These calculated values have been blurred a little, so none is exact.

The approximate r2SCAN (VASP, on a learned potential's structure, cutoff ev: 450, mesh ang: 32) value of the E_seg per defect for a Σ5 twist (100) grain boundary in Cu with its roomy atom taken out is -0.51 eV.
Entry for migration of the Cr_Mo–Va_Mo pair in Mo: approximate r2SCAN meta-GGA formation energy ΔE_f per vacancy = 3.0 eV.
For Cd0.25Zn0.75O/Cd0.125Zn0.875O on Cd0.25Zn0.75O(10−10), we find the approximate HSE06 with spin–orbit coupling CBO (second layer relative to the first layer) to be 0.29 eV.
For the lowest site segregation energy ΔE_seg for Cr in Cu at 800 K, the approximate r2SCAN meta-GGA value is -0.30 eV.
In the case of As_Ge at the a-Ti0.50Ge0.50/Ge contact (plane 3, site 1, 4 Ge neighbours, sample 2), the segregation energy relative to the bulk from approximate r2SCAN (VASP, unrelaxed, k points: 8) is -0.65 eV.
Our approximate r2SCAN meta-GGA estimate of the free energy of grain boundary segregation for the Ba impurity in Al at T = 450 K is -2.5 eV.
